Rough figures, taken from calculations and perturbed at random.

What does approximate DFT-HSE06 give for the pair binding energy (neutral pair from neutral constituents, positive means attraction) of N at the S position adjacent to Nb at the W position in 2H-WS2 (P6_3/mmc)? about 0.36 eV.
When N migration by the vacancy mechanism in WS2 (P63/mmc, bulk 2H, on S's site, paired with a vacancy of S, charge +1) is treated with approximate DFT-r2SCAN, the E_mig within the (0 0 1) plane is 3.3 eV.
The approximate r2SCAN (Ansatz, on VASP's structure) prediction for the electron injection barrier shift of the As-for-Si substitution in layer 3 of wide a-Ti0.50(Si,Ge)0.50/Si0.5Ge0.5 interface sample 10 (site 2, NN: 2 Ge + 2 Si) is about -0.39 eV.
According to approximate HSE06 + spin-orbit coupling, the VBM of Hg0.5Cd0.5Te relative to MgTe for the Cd0.5Hg0.5Te/MgTe interface on a (110) CdTe substrate equals about 0.86 eV.
For the metastable trap depth Ec − Et (−2/−3) of Ge at the Si position adjacent to an interstitial H atom in β-Si3N4 (remark: some electrons of Ge_Si–H_i(-3) may be the host's own), approximate DFT-HSE06 yields about 0.11 eV.
Result for Hf at the La position adjacent to a native O interstitial in hexagonal La2O3 (P-3m1) (remark: a level of Hf_La(0) may be missing), approximate DFT-HSE06 level, pair binding energy (neutral pair from neutral constituents, positive means attraction): 2.46 eV.
Note on Sn at the Hf position adjacent to a Hf-site vacancy in monoclinic HfO2 (remark: the host may rearrange around Sn_Hf–v_Hf(0); Sn_Hf–v_Hf can rearrange into a lower defect; the host may rearrange around v_Hf(0)): pair binding energy (neutral pair from neutral constituents, positive means attraction) with approximate DFT-HSE06 is about -0.68 eV.
When F at the O position adjacent to a La-site vacancy in A-La2O3 (remark: F_O–v_La can rearrange into a lower defect) is treated with approximate DFT-HSE06, the trap depth Ec − Et (−2/−3) is about 0.1 eV.
Approximate HSE06 + spin-orbit coupling VBM of Al0.5625Ga0.4375As0.8125P0.1875 relative to GaAs for Al0.5625Ga0.4375As0.8125P0.1875/GaAs on GaAs(001): -0.38 eV.
[approximate DFT-HSE06] The trap depth Ec − Et (+1/0) for Be at the Ga position adjacent to Mn at the Ga position in GaN is 2.37 eV.
Entry for a vertical MoS2/PdSe2 heterostructure of monolayers (remark: this method failed a lab check: barrier for holes): approximate r2SCAN+rVV10 with HSE06 band edges VBM of PdSe2 relative to MoS2 = 0.54 eV.
At the approximate DFT-r2SCAN level, the pair binding energy (C_O⁺² + Ta_Hf⁺¹ ⇌ (C_O–Ta_Hf)⁺³, positive means attraction) for C at the O position adjacent to Ta at the Hf position in polar orthorhombic HfO2 (Pca2_1) is about 0.19 eV.
The approximate DFT-HSE06 value of the trap level Et − Ev (+2/+1) for C on N's site next to a vacancy of B in h-BN (P63/mmc) (remark: C_N–v_B(+2) can rearrange into a lower defect; C_N–v_B(+1) can rearrange into a lower defect; C_N–v_B can rearrange into a lower defect) is 2.38 eV.
With the approximate r2SCAN+rVV10 functional, the work of separation W_sep for R-3m Sb(0001) on Fm-3m Co(111) works out to 1.7 J/m².
The approximate DFT-r2SCAN data give the pair binding energy (W_Hf⁺¹ + H_i⁻¹ ⇌ (W_Hf–H_i)⁰, positive means attraction) for W at the Hf position adjacent to an interstitial H atom in monoclinic HfO2 (P2_1/c) as about 1.06 eV.
